an ML model of a dielectric-dependent hybrid with spin–orbit coupling predicts that SrHfO3/LaAl0.25Y0.75O3 on KTa0.25Nb0.75O3(001) (remark: this method failed a lab check) has a VBM of the first layer relative to the second layer of -0.6 eV. an ML model of a dielectric-dependent hybrid with spin–orbit coupling predicts that β-AlxIn1−xGaO3 (x = 0.75)/β-(AlxGa1−x)2O3 (x = 0.375), strained to β-Al1.5In0.25Ga0.25O3 (001) (remark: this method failed a lab check) has a VBM of the first layer relative to the second layer of 0.1 eV. an ML model of a dielectric-dependent hybrid with spin–orbit coupling predicts that PbTiO3/Ba0.5Ca0.5Hf0.75Ge0.25O3, strained to SrHf0.75Ti0.25O3 (001) (remark: this method failed a lab check) has a VBM of the first layer relative to the second layer of 1.5 eV. an ML model of a dielectric-dependent hybrid with spin–orbit coupling gives LaxBi1−xScO3 (x = 0.5)/BaTixGe1−xO3 (x = 0.25), strained to GdScO3 (001) (remark: this method failed a lab check) a VBM of the first layer relative to the second layer of 1.0 eV.